Estimates, from a fitted model

For each compound: ML-estimated band gap [electronvolts]; ML-estimated bulk modulus [GPa]
GaP₀.₄₈Sb₀.₅₂ = 1.44 73
K₃LaCl₆ = 6.43 17.4
K₂MgSn₃Se₈ = 1.89 19.0
Rb₁₉Hg₇H₁₉C₄Se₁₉N₄ = 2.06 15.9
SiSn₀.₉₄Ge₀.₀₆ = 0.84 65
GeSbS₃ = 1.91 23.5
Ba₂YGaTe₄.₉₄S₀.₀₆ (Cmc2₁, no. 36) = 1.10 32.5
Na₂MnSn₂Se₆ = 1.65 23.8
SrZnTeO = 2.62 55
Ge₀.₈₅C₀.₁₅Se₂O₆ = 5.20 33.9
Cs₀.₉K₀.₁Te₂O₆ = 1.35 104
Cu₂Cr₀.₀₃Si₀.₉₇Se₃ = 1.49 64
Ga₂MoSe₁.₉₂S₀.₀₈O₁₀ = 3.54 44.8
FeGeN₂ = 1.58 184
Se₅Br₂O₆ = 2.95 19.2
La0.9Nd0.1BO3 = 6.24 122
Na₂Cu₀.₄Ag₀.₆SbS₃ (P2₁/c, no. 14) = 1.85 27.4
Ba₂TbCa₃O₆ = 4.89 101
Ti0.95Ru0.05WO4 = 0.97 212
AlSe = 2.32 30.1
Cd₀.₉Mn₀.₁Br₂ = 4.13 23.6
Li₀.₂Tl₀.₈YSe₂ = 1.65 40.7
Cu₂NF = 1.70 71
Na3Zn2SbO6 (C2/m) = 3.76 104